- orthorhombic ordered MgSn0.5Ge0.5F2 (Pmn21), fluorine monovacancy: ML-r2SCAN with HSE06 band edges (remark: further charges may be stable) (+1/0) donor level above the valence band 1.38 eV
- rhombohedral NdRbS2 (R-3m), indium on the neodymium site: ML-r2SCAN+rVV10 with HSE06 band edges (remark: further charges may be stable; 4f levels left out) (+1/0) donor level above the valence band 0.37 eV
- orthorhombic ordered MgTe0.75S0.25 (Pmn21), lithium on the magnesium site: ML-r2SCAN+rVV10 with HSE06 band edges (remark: further charges may be stable) (+1/0) donor level above the valence band 0.40 eV
- hexagonal MnK6S4 (P63mc), manganese monovacancy: ML-r2SCAN with HSE06 band edges (remark: further charges may be stable) (+1/0) donor level above the valence band 0.48 eV
- monoclinic In2BaO4 (P21/c), potassium on the barium site: ML-DD-RSH-CAM (remark: further charges may be stable) (+1/0) donor level above the valence band 1.04 eV
- monoclinic TiMg3BaN4 (Cm), calcium on the barium site: ML-HSE06 (remark: further charges may be stable) (+1/0) donor level above the valence band 0.12 eV
- tetragonal PbSiO3 (P4mm), promethium on the lead site: ML-r2SCAN with HSE06 band edges (remark: further charges may be stable; 4f levels left out) (+1/0) donor level above the valence band 3.24 eV
- triclinic CaSiN3 (P-1), carbon on the nitrogen site: ML-r2SCAN with HSE06 band edges (remark: further charges may be stable) (+1/0) donor level above the valence band 0.57 eV